Estimates, from a fitted model

Columns: ML-estimated lattice thermal conductivity [W/(m K)]; ML-estimated enthalpy of formation ΔH_f [eV per atom]; ML-estimated melting point [kelvin]; ML-estimated atomic volume [Å³]; ML-estimated Debye θ [K]
BaPdSb, 2.12 -1.0 1364 29.4 196
AlGeTe3, 1.52 -0.34 905 29.6 185
Cr3As2Te, 6.0 -0.30 1396 17.77 296
Nb0.8CoSb0.7Ga0.3, 5.2 -0.38 1617 16.26 369
AlRu2Mo (#225), 10.1 -0.39 2162 13.96 432
Nb0.85CoSb0.75As0.25, 4.30 -0.41 1628 16.92 370
GeIn3SbTe7, 0.60 -0.29 843 32.8 162
Nd0.68Dy0.17Fe4Sb12, 1.13 -0.20 1189 22.3 298
CdZr(NiSb)2, 2.45 -0.55 1332 19.37 284
Rb6Sr3Mg6Sb8, 1.48 -0.75 1233 34.5 204
Ba2PrIrO6, 2.36 -2.6 2173 15.33 340
Nb0.85Co0.8Cu0.2Sb, 3.12 -0.32 1508 17.68 327
K1.62Rb1.38Ga3Ge7Se20, 0.81 -0.66 918 27.7 188
NdEu2Zn4Sb5, 1.05 -0.72 1285 26.6 205
Sb3Rh4, 2.24 -0.50 1485 17.52 273
Ba3GaSb3, 0.81 -1.0 1342 37.5 182
CdAgAs, 0.84 -0.08 979 20.9 197
NCe9O16S35, 1.69 -1.5 852 21.7 239
TaBi2Te4 (#12), 0.70 -0.26 1084 31.1 147
Ce0.7735La0.1365Fe4Sb11.97, 1.46 -0.23 1221 22.3 303
CuSbTeO, 1.26 -0.61 975 19.08 203
RuSi3, 8.9 -0.28 1558 13.96 553
VBi2Te4, 0.86 -0.26 975 30.1 158
Eu0.92Fe3.84Ru0.16Sb12.04, 1.54 -0.21 1152 22.6 280